Estimates, from a fitted model

fwiw the ML-estimated average volume per atom of Ni<sub>3</sub>K<sub>8</sub>C<sub>2</sub>Se<sub>2</sub>O<sub>10</sub> is 19.3 Å³/atom
fwiw the ML-estimated average volume per atom of NbCuSn is 17.8 Å³/atom
fwiw the ML-estimated average volume per atom of Nb<sub>2</sub>Pd<sub>3</sub>S<sub>8</sub> is 20 Å³/atom
fwiw the ML-estimated average volume per atom of Ce<sub>3</sub>CI<sub>5</sub> is 34 Å³/atom
fwiw the ML-estimated average volume per atom of K<sub>4</sub>Fe<sub>2</sub>As<sub>2</sub>O<sub>7</sub>F<sub>6</sub> is 13.3 Å³/atom
fwiw the ML-estimated average volume per atom of CeNi<sub>12</sub>P<sub>6</sub> (Cmc2<sub>1</sub>) is 12.2 Å³/atom
fwiw the ML-estimated average volume per atom of AgLiNiAsO4F is 11.8 Å³/atom
fwiw the ML-estimated average volume per atom of Be<sub>2</sub>ZnBCl<sub>3</sub>O<sub>3</sub> (P6<sub>3</sub>) is 16.1 Å³/atom
fwiw the ML-estimated average volume per atom of KAgP<sub>2</sub>H<sub>2</sub>O<sub>7</sub> is 12.9 Å³/atom
fwiw the ML-estimated average volume per atom of Ca<sub>2</sub>B<sub>5</sub>H<sub>3</sub>O<sub>11</sub> is 9.3 Å³/atom
fwiw the ML-estimated average volume per atom of FHLiO<sub>4</sub>PSn is 12.5 Å³/atom
fwiw the ML-estimated average volume per atom of Ag2SnHgS4 is 24 Å³/atom